Rough figures, taken from calculations and perturbed at random

Crystal  System  Theory  Binding energy (positive if they attract) (N_O(-1) + N_O(-1) → N_O–N_O(-2)) [eV]
α-quartz SiO2  N_O substitutional defect directly beside N substituting for O  approximate HSE06  -0.72